Estimates, from a fitted model

# ML-estimated lattice thermal conductivity [W m⁻¹ K⁻¹]; ML-estimated bulk modulus [GPa]; ML-estimated temperature of fusion [K]
HfGaSn 3.71 99 1500
SrAu₁.₉₄Ge₂.₀₆ 2.03 80 1200
RhSbSi 12.9 138 1500
NdAs₂Au 2.46 91 1400
Os₄Co₀.₉Si₀.₁AsB₂ 5.2 299 1900
BeSnAs₂ 17.1 70 1200
SrCaSiS₄ 1.44 43.2 1500
cubic NaMgP (F-43m) 3.21 43.9 1400
MgAgP 1.78 76 1400
BeAgSb 2.87 73 1000
BaBe₂P₂ 5.9 66 1900
IrTeP 21.1 173 1800
SiAsSe3 1.70 22.1 740
Al₀.₃₂Ga₀.₆₈As 23.8 75 1500
monoclinic Cu₃SnSb₇ (P2₁/m) 1.69 59 730
Nb₀.₈₅CoSb₀.₅P₀.₅ 5.9 173 1700